Formula  Space group  Method  Formation energy with spin-orbit coupling [eV/atom]
In$_2$GaCrTe$_6$  C2/c, monoclinic  ML-r2SCAN+rVV10  -0.32